Estimated by a model fitted to DFT

zinc-blende GaAs, interstitial Ni atom in the first coordination shell of the As_Ga substitutional defect by surrogate HSE06 => binding energy (positive if they attract) (As_Ga(0) + Ni_i(0) → As_Ga–Ni_i(0)) 0.51 eV
α-quartz SiO2 [P3221], P on Si's site next to interstitial Si by surrogate HSE06 => fixed-charge binding energy for P_Si(+1) + Si_i(+2) → P_Si–Si_i(+3) -1.85 eV
rock-salt MgO, As-on-Mg substitution paired with interstitial Cr at nearest-neighbour distance by estimated HSE06 (remark: shallow levels aren't counted) => +2/+1 level relative to the VBM 3.8 eV
HfO2 [Pca21], 0 state of Pd atom at an interstitial site, polar orthorhombic by ML-HSE06 => migration barrier 1.11 eV
zincite (ZnO), one Li atom in an interstitial position immediately neighbouring a single Nb atom replacing Zn by estimated HSE06 (remark: shallow levels aren't counted) => +2/+1 charge-state transition energy above the VBM 2.51 eV
CaF2 [Fm-3m], Nb_Ca-Sb_Ca complex by surrogate HSE06 => binding energy of the complex formed via Nb_Ca(-1) + Sb_Ca(-3) → Nb_Ca–Sb_Ca(-4) 0.45 eV
4H-SiC [P63mc], Sc on C's site next to Zn on Si's site by estimated HSE06 => fixed-charge binding energy for Sc_C(0) + Zn_Si(-2) → Sc_C–Zn_Si(-2) 0.99 eV
α-Ge, complex of B at a Ge site and a F atom occupying a Ge site by ML-estimated HSE06 => binding energy (positive if they attract) (B_Ge(-1) + F_Ge(0) → B_Ge–F_Ge(-1)) 0.23 eV
HfZrO4 [Pc], one Y atom in place of a host Hf atom paired with one N atom in place of a host O atom at nearest-neighbour distance, an ordered alloy by ML-estimated HSE06 (remark: shallow levels aren't counted) => thermodynamic +3/+2 level above the valence band 1.31 eV
anatase TiO2, N on O's site next to interstitial C by estimated HSE06 (remark: shallow levels aren't counted) => +3/+1 level, VBM-referenced 3.04 eV
cubic BN, Ga on N's site next to interstitial C by surrogate HSE06 (remark: shallow levels aren't counted) => distance of the -1/-2 level below the conduction band 1.26 eV
rhombohedral perovskite LaAlO3, 1NN complex of the Si_La substitutional defect with Sn occupying one Al site by ML-HSE06 => association energy for Si_La(-1) + Sn_Al(+1) → Si_La–Sn_Al(0) 0.72 eV
crystalline InGaZnO4, with Ga and Zn ordered in rows, one O atom in an interstitial position as a nearest neighbour of the Be_Zn substitutional defect by estimated HSE06 (remark: shallow levels aren't counted) => transition level below conduction band (+2/+1) 2.72 eV
monoclinic ZrO2 [P21/c], Cl occupying one O site immediately neighbouring substitutional Se on the O site by ML-HSE06 (remark: shallow levels aren't counted) => distance of the +3/+1 level below the conduction band 3.56 eV
α-Al2O3, Fe_Al-Fe_Al pair by ML-HSE06 => complex binding energy with E_F at the valence band's top -1.36 eV
YF3, interstitial Te atoms [+2], orthorhombic by estimated r2SCAN => kinetic barrier to long-range diffusion 1.4 eV
CuAu-I ordered InGaAs2 [P-4m2], H interstitial and a single K atom replacing Ga side by side, an ordered alloy by ML-HSE06 => energy gain upon K_Ga(-2) + H_i(+1) → K_Ga–H_i(-1) 1.05 eV
sphalerite ZnSe, complex of Si replacing a Zn atom and Y replacing a Zn atom by surrogate HSE06 => charge-neutral pair binding energy 0.33 eV
cubic Sc2O3 [Ia-3], single O vacancy immediately neighbouring the Cr_i defect by ML-predicted HSE06 => complex binding energy, v_O(+2) + Cr_i(+3) → v_O–Cr_i(+5) -1.32 eV
litharge-type SnO, interstitial Cr in the +1 charge state by surrogate HSE06 => rate-limiting migration barrier 0.73 eV
zinc-blende BAs, Ge_B substitution paired with substitutional Ta on the B sublattice by estimated HSE06 => binding energy in the neutral charge state 0.07 eV
tetragonal SrTiO3 [I4/mcm], nearest-neighbour configuration of the In_Sr substitutional defect and the Na-on-Sr substitution by estimated HSE06 => fixed-charge binding energy for In_Sr(+1) + Na_Sr(-1) → In_Sr–Na_Sr(0) -0.06 eV
rutile SnO2 [P42/mnm], Se atom occupying an O site beside Ca substituting for Sn by ML-HSE06 (remark: shallow levels aren't counted) => transition level above valence band (+2/0) 1.56 eV
GaP [F-43m], arsenic migration by the interstitial mechanism, zinc-blende, charge -1 by surrogate r2SCAN => migration enthalpy 0.82 eV